ML estimates for possibly hypothetical materials.

Formula  Symmetry  System  Theory  Remark  Result
O6Y5Zr  #12  point defect V_O⁰, O-rich  ML-r²SCAN  -  formation enthalpy 6.1 eV
LaNaS2  #12  -  ML-r²SCAN  -  CBM effective mass 0.7 m₀
Cu3NiTi2  #70  (111) surface plane  an ML model of the study of adsorption in HSE06+D4 (starting from r2SCAN's structures)  -  E_ads of OH (HSE06+D4) -2.0 eV
amorphous Al57B16Ge14P13 oxide  -  -  ML-r2SCAN+rVV10  a learned potential made the glass  density ρ 3.0 g/cm^3
Br5Cs2I2SiTcTe  #107  -  ML-r2SCAN+rVV10  -  formation energy per atom -1.0 eV/atom
In2MoNb3  #65  -  ML-r²SCAN  -  estimated band gap 0.0 eV
Be3Zr/a-ZrO2  -  -  ML-r²SCAN  a learned potential made the glass  work of separation with slabs frozen at the interface geometry 3.7 J/m2
CrFe6Ge13Te15  Cm  -  ML-r²SCAN  -  estimated band gap 0.0 eV
Sc4SeSi3  #63  -  ML-r²SCAN  -  ωp 2.9 eV
AlGaSb (Al fraction 0.9375)/InGaSb (In fraction 0.1875) heterojunction, strained to InAs (001)  -  -  ML-HSE06 with spin–orbit coupling  this method failed a lab check  CBM of In0.1875Ga0.8125Sb relative to Al0.9375Ga0.0625Sb -0.5 eV
Ba5PbS6  #12  -  ML-r2SCAN+rVV10  -  CBM effective mass 0.5 m₀
FrNdSe2  #194  -  ML-r2SCAN+rVV10  -  shear modulus μ 21 GPa
Ta11SbB24  R-3m  (01-12) surface  ML-r²SCAN  -  surface formation energy 2.3 J/m2
InGaP2(100) (P-4m2) [zincblende (110)]/BiInO3(110) (Pna2_1)  -  -  ML-r2SCAN+rVV10  this method failed a lab check  ideal work of separation 1.2 J/m2
bilayer CrPSe4  -  -  ML-r2SCAN+rVV10  this method failed a lab check  W_sep 0.27 J/m2
interface between Ag3Sn and O-terminated diamond(001)  -  -  ML-r2SCAN with HSE06 band edges  this method failed a lab check  Ec − EF at the interface 3.0 eV
O2Zr  #14  point defect V_Zr  ML-HSE  further charges may be stable  (+1/0) CTL above the VBM 0.9 eV
CaSn0.25Ti0.75O3/Sr0.5Pb0.5Hf0.25Ti0.75O3 heterojunction, strained to KNbO3 (001)  -  -  an ML model of a dielectric-dependent hybrid with spin–orbit coupling  this method failed a lab check  CBM of Sr0.5Pb0.5Hf0.25Ti0.75O3 relative to CaSn0.25Ti0.75O3 -0.2 eV
interface between Mo2C and InGaAs2(001)  -  -  ML-r2SCAN with HSE06 band edges  this method failed a lab check  Ec − EF at the interface -0.1 eV
CsIn2RbTe4  #15  -  ML-HSE  -  estimated band gap 2.1 eV
Mg9Hf4  I4/m  -  ML-r²SCAN  -  estimated band gap 0.0 eV
Nb10O47Sr22  #1  -  ML-HSE  -  electronic part of the relative permittivity (εel) 3.6
AlS3Y  #148  -  ML-r2SCAN+rVV10  -  hole effective mass mp* 1.0 m₀
As3La4Se  #65  (010) surface plane  ML-r²SCAN  -  surface formation energy 0.7 J/m2